Task: estimate the ML-r²SCAN result for a dilute Zn impurity in alpha-W.
Answer: heat of solution ΔH_sol from the pure element 1.2 eV

Q: What does ML-r²SCAN give for a dilute Al solute in Rh (space group Fm-3m)?
A: The heat of solution ΔH_sol from the pure element is -2.0 eV.

Task: estimate the ML-r²SCAN result for a dilute Si impurity in fcc Pd.
Answer: heat of solution ΔH_sol from the pure element -1.8 eV

Q: What does ML-r²SCAN give for a dilute Zn impurity in hexagonal Ag (space group P63/mmc, No. 194)?
A: The heat of solution ΔH_sol from the pure element is -0.1 eV.

Task: estimate the ML-r²SCAN result for a dilute Ag impurity in hexagonal Ir (space group P63/mmc, No. 194).
Answer: heat of solution ΔH_sol from the pure element 1.5 eV

Q: What does ML-r²SCAN give for a dilute Nb impurity in cubic Al (space group Fm-3m, No. 225)?
A: The heat of solution ΔH_sol from the pure element is -1.1 eV.

Q: What does ML-r²SCAN give for a dilute Ga impurity in hexagonal Ru (space group P63/mmc, No. 194)?
A: The heat of solution ΔH_sol from the pure element is -0.1 eV.

Task: estimate the ML-r²SCAN result for a dilute La impurity in hexagonal Hf (space group P63/mmc, No. 194).
Answer: heat of solution ΔH_sol from the pure element 1.1 eV

Task: estimate the ML-r²SCAN+rVV10 result for a dilute Au impurity in rhombohedral Sc (space group R-3m, No. 166).
Answer: heat of solution ΔH_sol from the pure element -1.3 eV

Task: estimate the ML-r²SCAN result for a dilute Te solute in Nb (space group Im-3m).
Answer: heat of solution ΔH_sol from the pure element -0.6 eV

Q: What does ML-r²SCAN give for a dilute Pt impurity in tetragonal Sn (space group I41/amd, No. 141)?
A: The heat of solution ΔH_sol from the pure element is -0.5 eV.

Task: estimate the ML-r²SCAN result for a dilute Ga impurity in hexagonal Ti (space group P63/mmc, No. 194).
Answer: heat of solution ΔH_sol from the pure element -1.1 eV